C5H7N2O3PZn [P2_1/c, #14] by ML-r²SCAN+rVV10 → hole mass 5.4 m_e
Ti7RuI9Br3Cl6 [Fdd2] by ML-r²SCAN+U+rVV10 → bulk modulus 17.8 GPa